All values below are estimates from a machine-learned model of what the named method would give, not calculations or measurements. Some random noise has been added.

Next is Pt(111) in contact with corundum-type Al2O3(0001) across an interface containing 0.62 ML of B (remark: not checked against measurements), where estimated DFT-r2SCAN puts the relaxed separation energy per unit area at 1.3 J/m².
The estimated r2SCAN+rVV10 value of the work of adhesion (energy per area to part the interface into relaxed surfaces, leaving the impurity where the energy is lower) for the Cu(111)-on-TiO2-ended SrTiO3(001) interface carrying 10.5 H atoms per square nanometre (remark: this method failed a lab check: a work of adhesion's change between two substrates) is 0.9 J/m².
For a system consisting of W(110) deposited over a sheet density of 3.3e14 F atoms per cm² on CaZrO3(001) (remark: this method failed a lab check: a work of adhesion's change between two substrates), the estimated r2SCAN+rVV10 relaxed work of separation (impurity left on the energetically preferred surface) is 2.03 J/m².
Question: For the interface between Au(111) and TiN(001) containing 6.7e14 atoms/cm² of Al (remark: not checked against measurements), what is the relaxed separation work (lower of the values for leaving the impurity on the film or on the substrate) in estimated DFT-r2SCAN? Answer: 0.92 J/m².
Applied to Pd(001)/Sr-ended SrHfO3(101) with 9.0e14 C atoms per square centimetre between film and substrate (remark: this method failed a lab check: a work of adhesion's change between two substrates), estimated r2SCAN+rVV10 gives the work of separation (relaxed separated slabs minus the joined interface, per unit area, with the impurity on its preferred side) as 1.5 J/m².
In the case of a film of Au(111) on PdSi(111) with 0.71 ML of O at the interface (remark: this method has passed no lab check, and failed one on pairs that react), the relaxed separation energy per unit area from estimated r2SCAN+rVV10 is 0.8 J/m².
The estimated r2SCAN+rVV10 number for the separation energy per unit area (after relaxation, impurity kept on the side that minimizes the energy) of Li2O(111) coated with Sn(100), with O impurities at 1.0e15 cm⁻² at the boundary (remark: this method failed a lab check: a work of adhesion's change between two substrates) is 0.7 J/m².
At the estimated r2SCAN+rVV10 level, the interfacial work of separation for NiAl(110) on ZrSi(111) with 3/4 ML of S trapped beneath the film (remark: this method has passed no lab check, and failed one on pairs that react) is about 1.9 J/m².
Going by estimated DFT-r2SCAN, the work of separation after relaxation for the NiAl(110)/Y-ended YB2(0001) interface after the addition of 1.2e15 atoms/cm² of Cr (remark: not checked against measurements) should be 2.31 J/m².
The table lists the estimated DFT-r2SCAN film-substrate work of separation (including relaxation, with the impurity remaining on the surface where it is more stable) for Ir(001) in contact with YVO4(100) across an interface containing Zr at 9.0 atoms per nm² (remark: not checked against measurements) as 1.4 J/m².
